scandium aluminum carbide ScAl3C3 [P6_3/mmc], interstitial H (H_i); ML-r²SCAN with HSE06 band edges (remark: further charges may be stable); transition level above valence band (+1/0): 0.72 eV
Fe(110) on TaN-ended Ta2N(−12−11) (ε-Fe2N structure); ML-r²SCAN+rVV10 (remark: this method failed a lab check); work of separation: 4.27 J/m²
Sn(N3)F(11-22) slab [P-6m2]; ML-r²SCAN; surface energy: 0.06 J/m2
cesium scandium niobium oxide Cs3ScNb2O8 [P-3m1], at 300 K; ML-r²SCAN; isotopically pure lattice thermal conductivity: 1.08 W/(m K)
CaTl2Cu2Ag2Br16 [R-3]; ML-HSE; estimated band gap: 0.53 eV
cadmium scandium telluride CdSc2Te4 [Fd-3m]; ML-r²SCAN+rVV10; bulk modulus: 51.1 GPa
Ra2ZrS4 [I4/mmm]; ML-r²SCAN+rVV10; estimated band gap: 0.98 eV
Ca2Sc2Sb2O [I4/mmm], neutral Ca vacancy, Ca-rich; ML-r²SCAN; formation energy: 1.75 eV
HgGeO3 [R3c], paired Ge-on-Hg and Hg-on-Ge antisites, charge: 0; ML-r²SCAN; energy to exchange two nearby atoms: 1.88 eV
RbCON4H(011) slab [P-1], from the bulk band edges; ML-HSE; ionization energy: 6.24 eV
cubic Na2S(110)/half-Heusler ZrCoBi(100) stack; ML-r²SCAN+rVV10 (remark: this method failed a lab check); work of separation: 1.19 J/m²
amorphous Sr0.6Si0.4O1.02N0.25 on monolayer MoSe2; ML-r²SCAN with hybrid band edges (remark: a learned potential made the glass; this method failed a lab check); electron barrier: 2.75 eV
CaSO4(011) slab [P-1], from the bulk band edges; ML-HSE; ionization energy: 8.44 eV
AlB3C3 [C2/m]; ML-r²SCAN; estimated band gap: 1.17 eV
Fm-3m Al(100) on P2/c GdTaO4(001); ML-r²SCAN+rVV10 (remark: this method failed a lab check); work of separation: 0.96 J/m²
Zn13Ga3Cu3Pd intermetallic [P1]; ML-r²SCAN; plasma frequency: 5.52 eV
Hf3Fe2Mo5 intermetallic [Immm]; ML-r²SCAN; formation energy: -0.07 eV/atom
SrBiS2F [P4/nmm], (111) surface, from the bulk band edges; ML-r²SCAN+rVV10; ionization energy: 4.91 eV
Fddd TiSi2(010) on I4/mmm Sr2TiO4(001); ML-r²SCAN+rVV10 with HSE06 band edges (remark: this method failed a lab check); electron barrier: 0.07 eV
Ba2Pt(PO4)2 [C2/m]; ML-r²SCAN; static dielectric constant: 6.9
zinc tin oxide Zn2Sn3O8 [P4_332]; ML-r²SCAN; estimated band gap: 2.39 eV
bismuth platinum oxide BiPtO [P4/nmm], (112) face; ML-r²SCAN+rVV10; surface energy: 0.58 J/m2
KTa0.25Nb0.75O3/PbHf0.25Ti0.75O3 on SrHf0.75Ti0.25O3(001); an ML model of a dielectric-dependent hybrid+SOC (remark: this method failed a lab check); electron barrier from the first layer into the second: 0.33 eV
chromium aluminum fluoride CrAlF6 [R-3], at 300 K; ML-r²SCAN+U; isotopically pure lattice thermal conductivity: 15.7 W/(m K)